Estimates for ideal, clean interfaces

Calculations on orthorhombic Cr3C2(001) covered by hexagonal Ru(10-10) with ML-estimated r2SCAN+rVV10 yield a work of separation (WoS) of 5.75 J m-2.